Estimates, from a fitted model

For each compound: ML-estimated refraction index; ML-estimated Debye temperature θ_D [K]
Ba2 Cl2 Mg1 O2: 1.8, 291
In1 K1 O4 Sn1: 1.9, 381
AgSc(GeO3)2: 1.9, 407
rubidium hexabromoplatinate(IV): 2.1, 124
Cu3 La2 O17 S3 Ti1: 1.8, 394
Gd2 Ge3 O9: 1.9, 403
CdGa$_{0.12}$In$_{1.88}$S$_4$ (Fd-3m, #227): 2.5, 246
Cu1 H2: 2.4, 412
S3 Se1 Sr1: 2.3, 241
Al1 P3 S9: 2.1, 220
AgCl$_{0.94}$Br$_{0.06}$: 2.0, 156
Cl3 H4 N1 Zn1: 1.6, 229
Cl2 H6 Hg1 Y2: 2.1, 256
Ca3 Ge3 H2 O12 Zn2 (P4$_2$/n, #86): 1.7, 394
F3 Ga1 H2 Mn1 O2: 1.6, 421
Cr$_{1.9}$Cu$_{0.1}$O$_3$: 2.5, 658
Ge3 Li6 S9 Te6 Y4: 2.7, 246
In$_{1.92}$Al$_{0.08}$S$_3$: 2.6, 249
As1 C1 Fe1 Na3 O7: 1.6, 400
Ca3HfGe2TeO11: 1.8, 389
rubidium hexafluorotitanate(IV): 1.5, 251
PbZr0.8Ti0.2O3: 2.4, 335
rubidium perbromate: 1.6, 195
K2Co2PbF8: 1.5, 325
P4/mmm H8PdBr4N2: 1.9, 190
Na1 O6 Si2 Tl1: 1.8, 438
CuGa$_{0.82}$In$_{0.18}$S$_2$: 2.7, 331
R3m SeCO: 1.7, 144
Na2 O8 S2 Sr1: 1.5, 397
As6 N12 Se1 Zn4 (I-43m, #217): 2.3, 463
F2 O6 S2 Zn1: 1.5, 316
Al1 O6 Sc3: 2.0, 729